Estimates from a network trained on simulations (not calculations)

Mn2SiSe4 olivine / ML-r2SCAN+rVV10 / CBM effective mass: 0.81 m₀
GaAlSe3 (R3m) / ML-r2SCAN+rVV10 / effective mass of a hole (m*_h): 0.92 m₀
tetragonal NiFe7N8 (P4/mmm), neutral V_{N} defect, N-rich growth conditions / ML-DFT (r2SCAN) / ΔE_f: 0.03 eV
RuAg2Zn (P4mm) / ML-DFT (r2SCAN) / E_form: 0.05 eV/atom